Approximate values from a learned model for real and hypothetical materials

[an ML model of a learned potential] a-As40Sb23Si11Te26: ρ_mass = 5.2 g/cm³